Machine-learning estimates, not calculations

Formula & Method & Remark & Work per unit area to separate the interface into two free surfaces [J/m^2] \\
\hline
MnPt(001) [P4/mmm]/MoS2(0001) [R3m] stack & ML-predicted r2SCAN+rVV10 & this method failed a lab check: work of separation & 1.45 \\